Every entry in this file is a machine-learned estimate of what the listed functional would return, not a calculated or measured result. Some random noise has been added.

If you need the binding energy of the complex (positive if bound) for neutral defects for the gold-zirconium pair (Au_{Ge}–Zr_{Si}) in zinc blende SiGe (F-43m, an ordered alloy), surrogate HSE06 gives about 0.8 eV.
The pairing energy for neutral defects (energy cost of separating the pair) for the Fe(Ge)-Ti(i) associate in Ge, according to surrogate HSE06, is 2.3 eV.
In the surrogate HSE06 description of a monovacancy with one Al substituted in its first shell in silicon (Si) with a single Ru interstitial attached, the interstitial detachment energy (cost of moving the added interstitial far from the cluster, all species neutral) is 3.1 eV.
For a Hf–Pd defect pair (Hf<sub>Si</sub>–Pd<sub>i</sub>) in Si-I, the surrogate HSE06 binding energy (positive if they attract) (between neutral defects) is about 0.4 eV.
In surrogate HSE06, the trapping energy (energy released when the neutral cluster binds one more neutral interstitial) associated with a monovacancy with three S substituted in its first shell in α-Ge after capturing interstitial Fe is about 2.7 eV.
Surrogate HSE06 predicts the binding energy (positive if they attract) (between neutral defects) for a nearest-neighbor La$_{\mathrm{Si}}$–Co$_{\mathrm{i}}$ pair in silicon-I to be 1.99 eV.
We report the surrogate HSE06 complex binding energy (isolated defects minus complex) for neutral defects for the Cr–B complex (Cr_Ge–B_i) in zinc-blende Si0.5Ge0.5 (an ordered alloy) as about 2.8 eV.
Here the trapping energy (energy released when the neutral cluster binds one more neutral interstitial) for the defect in diamond-cubic Ge (Fd-3m) made by adding an extra Co atom between lattice sites to a vacancy with three Se on neighbouring lattice sites is given by surrogate HSE06 as 2.0 eV.
Question: For an interstitial vanadium atom paired with a substitutional Nb dopant in diamond cubic Si (Fd-3m, No. 227), what is the binding energy (positive if they attract) (between neutral defects) in surrogate HSE06? Answer: about 1.8 eV.
Surrogate HSE06 interstitial trapping energy (energy before capture minus energy after, neutral charge states throughout) for the complex formed when the F_i defect joins the dopant-decorated vacancy N4V in α-germanium: about 1.54 eV.
In this work, the binding energy of the complex for neutral pair from neutral constituents (positive means attraction) for an interstitial H atom neighboring an interstitial Cr atom in Si at the surrogate HSE06 level is 1.8 eV.
What does surrogate HSE06 give for the total binding energy of a single SiAsV defect in α-germanium (remark: all defects neutral)? about 1.3 eV.
For a defect pair of barium on a lattice site and molybdenum on a lattice site in Si, the binding energy Eb (isolated defects minus complex) for neutral pair from neutral constituents at the surrogate HSE06 level of theory is 2.48 eV.
Evaluating the interstitial trapping energy (energy before capture minus energy after, neutral charge states throughout) for the complex formed when one Ag atom in an interstitial position joins a cluster of three In substituted next to a vacancy in silicon with surrogate HSE06 gives 1.9 eV.
